compound  space group  functional  result
Na4GePbS6  Cmc2_1, no. 36  ML-r²SCAN  high-frequency dielectric constant ε_∞ (r2SCAN) 4.80
Ra3Er2Fe2Te5O18  Immm, no. 71  ML-r2SCAN+U and HSE06  electronic dielectric constant 4.07
GeSeS  C2  ML-r²SCAN  high-frequency dielectric constant ε_∞ (r2SCAN) 5.84
MgAlCrO4 spinel  Imma, no. 74  ML-r2SCAN and PBEsol+U  electronic dielectric constant 3.85
YTaON2  P3m1  ML-r2SCANh  electronic dielectric constant 7.19
Na2Ba2O3  R-3m, no. 166  ML-r²SCAN  high-frequency dielectric constant ε_∞ (r2SCAN) 3.56
CsPu2UTl2Cl12  Cc  ML-HSE  electronic dielectric constant 3.14
K2PaAsO6  Fm-3m, no. 225  ML-r²SCAN  high-frequency dielectric constant ε_∞ (r2SCAN) 4.23
MnCo2TeSe3  P1, no. 1  ML-r2SCAN+rVV10 and PBEsol+U  electronic dielectric constant 16.1
SrMn2Ru7O18  C2, no. 5  ML-r²SCAN  high-frequency dielectric constant ε_∞ (r2SCAN) 13.2
SbOBr (antimony oxybromide)  C2/m, no. 12  ML-r²SCAN  electronic dielectric constant 5.13
ScNiBiF8  C2/m  ML-r2SCAN+U+rVV10 and HSE06  electronic dielectric constant 2.49
AgP4N7  Pmn2_1, no. 31  ML-HSE  electronic dielectric constant 4.27
KLa3SiSeS6  P-1, no. 2  ML-HSE  electronic dielectric constant 5.28
Sr2ZrTiO6  Pm  ML-r²SCAN  high-frequency dielectric constant ε_∞ (r2SCAN) 4.75
SrMg8Hg3Te12  P1  ML-r²SCAN  high-frequency dielectric constant ε_∞ (r2SCAN) 6.09
Ti2O(PO4)  Pnma, no. 62  ML-r2SCAN+U and HSE06  electronic dielectric constant 4.03
Hf3SO8F2  P-3m1, no. 164  ML-r2SCAN+U and PBEsol+U  electronic dielectric constant 3.64
LiCuF6  Pnma, no. 62  ML-HSE  electronic dielectric constant 3.35
Sm2O2S (samarium oxysulfide)  P-3m1, no. 164  ML-HSE  electronic dielectric constant 4.60
La12TeWO24  R-3, no. 148  ML-r2SCAN and HSE06  electronic dielectric constant 3.98
LiNi2TiSi2O8  C2  ML-r2SCAN+U and HSE06  electronic dielectric constant 3.54
Li2NbIn4BiSe2S8  P-1, no. 2  ML-r2SCAN and r2SCAN+rVV10  electronic dielectric constant 8.9
GaSbTe3  Pbam, no. 55  ML-HSEsol  electronic dielectric constant 12.2